Machine-learning estimates, not calculations

crystal, functional, remark, interfacial work of separation [J/m^2]
tetragonal KAlF4(001) grown on orthorhombic GeAsSe(001), estimated r²SCAN+rVV10, -, 0.1
cubic TiN(100) grown on orthorhombic YSi(001), estimated r²SCAN+rVV10, -, 1.2
rhombohedral CuGaO2(01-12) grown on tetragonal PrOBr(001), estimated r²SCAN+rVV10, -, 0.4
cubic TiRe(111) grown on orthorhombic Sr2Sn(100), estimated r²SCAN+rVV10, this method failed a lab check: work of separation, 2
cubic TiRu(111) grown on hexagonal AlN(10-10), estimated r²SCAN+rVV10, this method failed a lab check: work of separation, 2.5
tetragonal Ta2Si(101) grown on TaN(10-10) (P-6m2), estimated r²SCAN+rVV10, -, 3.4
tetragonal Ti4O5(100) grown on hexagonal Tl(10-10), estimated r²SCAN+rVV10, -, 1.1
hexagonal Ru7B3(0001) grown on hexagonal LaGa2(0001), estimated r²SCAN+rVV10, -, 3.9